A fitted model's guesses for possibly hypothetical materials (not first-principles results)

Compound, Space group, Case, Method, Remark, Result
Th₂O₃, "Iba2, no. 45", "point defect V_O×, O-rich", ML-r²SCAN+U, -, defect formation energy 6.61 eV
Fm-3m TiC(100) on I-4 Cu2ZnSnSe4(100), -, -, ML-r²SCAN+rVV10 with HSE06 band edges, this method failed a lab check, Schottky barrier height for electrons 0.13 eV
BaCaOsPbO6, P-1, -, ML-r²SCAN+U, -, valence-band hole effective mass 2.46 m0
In0.375Ga0.625As0.3125P0.6875/In0.5Al0.5P on In0.25Ga0.75As(001), -, -, ML-HSE06 + spin-orbit coupling, this method failed a lab check, valence band step from In₀.₅Al₀.₅P to In₀.₃₇₅Ga₀.₆₂₅As₀.₃₁₂₅P₀.₆₈₇₅ 0.45 eV
In0.4375Ga0.5625As/In0.8125Ga0.1875As0.375P0.625 on GaAs(001), -, -, ML-HSE06 + spin-orbit coupling, this method failed a lab check, valence band step from In₀.₈₁₂₅Ga₀.₁₈₇₅As₀.₃₇₅P₀.₆₂₅ to In₀.₄₃₇₅Ga₀.₅₆₂₅As 0.24 eV
RbLaZrO₄, "P4̄2₁m, no. 113", "point defect Al_Zr, optimal growth conditions for forming the defect", ML-r²SCAN with HSE06 band edges, further charges may be stable, formation energy for EF in the middle of the band gap 0.63 eV
Fm-3m ZrN(100) on Cmcm Al2TiO5(010), -, -, ML-r²SCAN+rVV10 with HSE06 band edges, this method failed a lab check, Schottky barrier height for electrons 0.48 eV
(110) Fe₃RhSi surface, "P2₁3, no. 198", -, ML-RPBE, -, DFT-RPBE adsorption energy E_ads of C 1.94 eV
La₀.₄₃Si₀.₃₆Al₀.₂₁O₁.₆₈ glass, -, -, ML-DFT-r2SCAN, a learned potential made the glass, predicted band gap including tail states 4.45 eV
Al₀.₅₅Hf₀.₄₅OxNy glass (N/(N+O) = 0.5), -, -, ML-r²SCAN+rVV10, a learned potential made the glass, Young's modulus 172 GPa
Ba₃In₂Pb₄Au₅N₁₀, "P6̄, no. 174", -, ML-DFT-r2SCAN, -, plasma frequency ωp 1.92 eV
As₈Ga₆S₂₃Se₆₃ glass, -, -, ML-r²SCAN+D3, a learned potential made the glass, E_form -0.02 eV per atom
Hf-terminated HfB₂(0001) (aluminium diboride type)–Au(111) interface, -, -, ML-r²SCAN+rVV10, this method failed a lab check, interfacial cleavage energy 4.34 J m⁻²
body-centered cubic aluminium, -, dilute limit of Se doping, ML-DFT-r2SCAN, -, solution energy referenced to the solute's elemental chemical potential 1.01 eV
Ti₄ZnN₂P, "P6̄m2, no. 187", -, ML-DFT-r2SCAN, -, modulus of rigidity (G) 109 GPa
Y₃Ni₂C₄Cl, "Amm2, no. 38", -, ML-DFT-r2SCAN, -, K0 119 GPa
EuAl₂Se₄, "P4/nbm, no. 125", -, ML-DFT-HSE06, -, predicted Eg 2.75 eV
H₃₃Mo₄₉Si₁₈ glass (density 2.151 g/cm³), -, -, ML-r²SCAN+rVV10, a learned potential made the glass, Young's modulus 178 GPa
Sr₈CoFe₇O₂₄, "Pm3̄m, no. 221", "point defect V_O×, O-rich", ML-DFT-r2SCAN, -, defect formation energy 0.55 eV
Sb impurity in Cu at T = 600 K, -, -, ML-DFT-r2SCAN, -, grain-boundary segregation free energy ΔG_seg -0.73 eV
(112̄0) SrZn₇O₈ surface, "P3m1, no. 156", -, ML-DFT-r2SCAN, -, surface energy σ 0.78 J m⁻²
As₂₀Ge₂₁Se₃₂Te₂₇ glass, -, -, ML-DFT-HSE06, a learned potential made the glass, predicted energy gap excluding band tails 1.70 eV
Li2Zn2CoAlAs4, P-1, -, ML-DFT-r2SCAN, -, predicted Eg 0.00 eV
Mg₆In₁₀CuSiAu₆, "P6̄m2, no. 187", -, ML-DFT-r2SCAN, -, heat of formation -0.30 eV per atom
a-SnO2-GeO2-Ga2O3 (molar ratio 52.8:34.8:12.4), -, -, ML-r²SCAN+rVV10, a learned potential made the glass, Young's modulus 106 GPa
Ge₃SiO₈, "P3₂21, no. 154", "point defect Al_Si, optimal growth conditions for forming the defect", ML-r²SCAN with HSE06 band edges, further charges may be stable, formation energy for EF in the middle of the band gap 1.17 eV
SiBi, "P3̄m1, no. 164", -, "ML-HSE06 with spin-orbit coupling where it matters, over all directions", -, electron effective mass 0.216 m0
Gd15AsS30, P42/n, -, ML-r²SCAN+rVV10, without LO-TO splitting, highest Γ-point phonon frequency 397 cm-1
AuIn2 on Ge(111), -, -, ML-r²SCAN with HSE06 band edges, this method failed a lab check, Schottky barrier height for electrons 0.70 eV
(114) Sr₂Mn₉Zn₃C₄ surface, "I4/mcm, no. 140", -, ML-DFT-r2SCAN, -, surface energy σ 1.37 J m⁻²
Al₀.₅₄La₀.₃P₀.₁Ti₀.₀₆O₁.₆₃ glass, -, -, ML-DFT-r2SCAN, a learned potential made the glass, static relative permittivity 13.2
As₄₇Ga₂₂Sb₇Se₂₄ glass, -, -, ML-r²SCAN+D3, a learned potential made the glass, predicted energy gap excluding band tails 1.52 eV